Under ambient conditions, Co7H12Os has an ML-estimated volume per atom of 6.67 Å³/atom. Ti2Sb is described by an ML-estimated mean atomic volume of 18.5 Å^3.